Surrogate-model predictions

- θ-Al2O3, silver–copper defect pair (Ag_Al–Cu_i): ML-estimated DFT-HSE06 (remark: shallow levels aren't counted) (0/−) thermodynamic transition level above the valence band edge 3.29 eV
- monoclinic HfO2 (space group P21/c), Cd on Hf's site next to interstitial Fe: ML-predicted DFT-HSE06 binding energy Eb (positive means attraction) for (Cd_Hf–Fe_i)^{••} formed from Cd_Hf′ + Fe_i^{•••} 2.34 eV
- Si, cobalt–potassium defect pair (Co_i–K_i): ML-estimated DFT-HSE06 binding energy Eb (positive means attraction) for (Co_i–K_i)^{×} formed from Co_i^{×} + K_i^{•} + e⁻ 0.2 eV
- GaN, carbon–lutetium defect pair (CGa–LuGa): ML-estimated DFT-HSE06 binding energy Eb (positive means attraction) for Fermi level at the conduction band minimum 0.7 eV
- cubic CeO2, lanthanum–niobium defect pair (LaCe–NbCe): ML-estimated DFT-HSE06 binding energy Eb (positive means attraction) for (La_Ce–Nb_Ce)′ formed from La_Ce′ + Nb_Ce^{×} 0.28 eV
- bromellite (BeO), calcium–lithium defect pair (Ca_Be–Li_i): ML-estimated DFT-HSE06 binding energy Eb (positive means attraction) for (Ca_Be–Li_i)^{••} formed from Ca_Be^{•} + Li_i^{•} -0.27 eV
- cubic diamond (C), gallium–magnesium defect pair (GaC–MgC): ML-estimated DFT-HSE06 (remark: shallow levels aren't counted) (+/0) thermodynamic transition level above the valence band edge 1.11 eV
- beta-Ga2O3 (space group C2/m), B on Ga's site next to Mg on Ga's site: ML-predicted DFT-HSE06 (remark: shallow levels aren't counted) (0/−) thermodynamic transition level above the valence band edge 1.16 eV
- monoclinic ZrO2, iron–rhenium defect pair (FeZr–ReZr): ML-estimated DFT-HSE06 binding energy Eb (positive means attraction) for (Fe_Zr–Re_Zr)′′ formed from Fe_Zr′′ + Re_Zr^{×} 0.15 eV
- wurtzite ZnO (space group P63mc), B on Zn's site next to Si on O's site: ML-predicted DFT-HSE06 (remark: shallow levels aren't counted) (3+/+) thermodynamic transition level above the valence band edge 0.7 eV
- low quartz (SiO2), sulfur–yttrium defect pair (SO–YSi): ML-predicted DFT-HSE06 binding energy Eb (positive means attraction) for (S_O–Y_Si)′ formed from S_O^{×} + Y_Si′ 0.52 eV
- bixbyite In2O3, silver–iron defect pair (Ag_In–Fe_i): surrogate DFT-HSE06 (remark: shallow levels aren't counted) (+/0) thermodynamic transition level above the valence band edge 1.64 eV